Calculated results with some random noise added

{"formula": "corundum (Al2O3)", "case": "pair made of substitutional F on the O site and the H interstitial (F_O–H_i)", "xc": "approximate HSE06 hybrid DFT", "remark": "a lower state of F_O–H_i(+3) may be missing", "charge-state transition level (3+/2+) referenced to the VBM [eV]": 0.5}